CdP2 (P41212) by ML-r²SCAN → widest phonon gap 78 cm-1
LiCN2H (Pbcm) by ML-r²SCAN → widest phonon gap 1373 cm-1
PuCe (Pm-3m) by ML-r²SCAN → widest phonon gap 0 cm-1
FeTi3F15 (R-3c) by ML-r²SCAN+U → widest phonon gap 46 cm-1
Mo9O23F8 (P1) by ML-r²SCAN+U → widest phonon gap 97 cm-1
ordered In0.25Al0.75Sb (Pmm2) by ML-r²SCAN+rVV10 → widest phonon gap 76 cm-1
Ba5Te4Se (Immm) by ML-r²SCAN+rVV10 → widest phonon gap 0 cm-1
NiSnFeS3 (P21/m) by ML-r²SCAN+rVV10 → widest phonon gap 17 cm-1